Estimated by a model fitted to DFT

Within surrogate r²SCAN+rVV10, Immm Rb2PtS2(011) on I4/mmm Pr2O2Te(101) is found to have an ideal work of separation (W_sep) of 0.6 J m-2.